HfZr5C5 in C2/m by ML-r2SCAN → bulk modulus divided by modulus of rigidity 1.39
K2NiTeS5 in P2_1/m by ML-HSE06 → predicted min. direct gap 1.92 eV
Ti3Rh2Zn in P4/mmm by ML-r2SCAN → maximum plasma energy ħω_p 4.89 eV
V3Pd on AlGaSb2(110) by ML-r2SCAN with HSE06 band edges (remark: this method failed a lab check) → p-type Schottky barrier height 0.44 eV